Estimates, from a fitted model

For each compound: ML-estimated effective electron mass [m_e]; ML-estimated energy of formation [eV/at.]; ML-estimated coefficient of linear thermal expansion [10⁻⁶/K]
AlGaCa3O6, 0.48 -3.13 11.6
LaCu1.25As0.6O1.4, 0.51 -2.10 14.6
Li1.884Si1.8B0.2O4.884 (space group Ccc2), 0.60 -2.95 10.2
BiTeF, 0.23 -1.13 20.1
K₀.₀₆Tl₀.₉₄S, 0.42 -0.33 19.7
MnMg₄CaTeSe₅, 1.0 -1.42 11.2
Cd₀.₉₄Be₀.₀₆SnAs₂, 0.025 -0.15 5.3
CoRbBr₃, 17 -1.28 30.3